In place of calculations or measurements, all entries below give a machine-learned model's estimate of what the named method would yield. Some random noise has been added.

The ML-r²SCAN+rVV10 data give the relaxed work of separation (impurity left on the energetically preferred surface) for Ag(111) in contact with W2C(111) across an interface containing 13.2 Cl atoms per square nanometre (remark: this method has passed no lab check, and failed one on pairs that react) as 1.6 J m⁻².
Within the ML-r2SCAN meta-GGA approximation, the relaxed work of separation (impurity left on the energetically preferred surface) for Bi(0001) on MoSi2(110) with 1.1e15 atoms/cm² of Mg between them (remark: not checked against measurements) takes the value 0.6 J m⁻².
This section concerns V(110) on rutile-type TiO2(100) with 9.9 S atoms per square nanometre trapped beneath the film (remark: this method failed a lab check: a work of adhesion's change between two substrates), whose work of separation in ML-r²SCAN+rVV10 is 0.6 J m⁻².
For the interface between W(110) and Nb2O5(111) containing 6.9 S atoms per square nanometre (remark: not checked against measurements), we find the ML-r2SCAN meta-GGA relaxed work of separation to be 0.2 J m⁻².
The ML-r2SCAN meta-GGA relaxed work of adhesion for the Ru(0001)/MoO2(-101) junction incorporating Mg at an areal density of 8.6 nm^-2 (remark: not checked against measurements) is 1.73 J m⁻².
For reference, the ML-r²SCAN+rVV10 interfacial work of separation for Ag(001) bonded to SnO2(101) with 0.50 ML of H in between (remark: this method failed a lab check: a work of adhesion's change between two substrates) is 0.6 J m⁻².
Within the ML-r2SCAN meta-GGA approximation, the work of separation (relaxed, with the impurity staying on whichever surface gives the lower energy) for the La(111)/TaC(110) boundary decorated with 8.3e14 O atoms per square centimetre (remark: not checked against measurements) takes the value about 3.2 J m⁻².
The entry for W-terminated W2B(001) covered first with S at an areal density of 7.3 nm^-2 and then with Bi(0001) (remark: this method has passed no lab check, and failed one on pairs that react) records the ML-r²SCAN+rVV10 work of separation after relaxation as about 0.6 J m⁻².
Result for Co(0001) in contact with MgWO4(010) across an interface containing Cl at a coverage of 3/4 ML (remark: not checked against measurements), ML-r2SCAN meta-GGA level, separation energy per unit area (after relaxation, impurity kept on the side that minimizes the energy): 0.08 J m⁻².
For an interface holding a sheet density of 3.8e14 Cl atoms per cm² between Ba(110) and Zr-terminated ZrB2(0001) (remark: not checked against measurements), the work of separation (relaxed separated slabs minus the joined interface, per unit area, with the impurity on its preferred side) at the ML-r2SCAN meta-GGA level of theory is 1.1 J m⁻².
At the ML-r2SCAN meta-GGA level, the relaxed film-substrate work of separation for the Au(111)/BaO(001) junction incorporating B at a dose of 3.8e14 cm^-2 (remark: not checked against measurements) is 1.7 J m⁻².
Within the ML-r2SCAN meta-GGA approximation, the relaxed work of adhesion for an interface holding C at 0.83 monolayer coverage between Ta(110) and MoSi2(001) (remark: not checked against measurements) takes the value 1.58 J m⁻².
ML-r²SCAN+rVV10 predicts the relaxed separation energy per unit area for a film of Ag(111) on IrO2(100) with S at 8.5 atoms per nm² at the interface (remark: this method has passed no lab check, and failed one on pairs that react) to be 0.9 J m⁻².
